Approximate values from a learned model for real and hypothetical materials (not simulated directly):

According to ML-r2SCAN+rVV10, CdCa2Se3 [Imm2] has an energy of formation of -1.64 eV per atom. At the ML-r²SCAN level, crystalline Ti3V deposited on amorphous ZrO2 (remark: a learned potential made the glass; this method failed a lab check) shows an effective work function of 3.59 eV. At the ML-r2SCAN+rVV10 level, amorphous Al0.57B0.27Si0.16O0.74N0.56 (remark: a learned potential made the glass) shows a density of 2.81 g/cm³. At the ML-r2SCAN+rVV10 with HSE06 band edges level, RbCaF3(100) on top of In4Sn3O12(01-1) shows a valence offset (film less substrate) of -2.08 eV.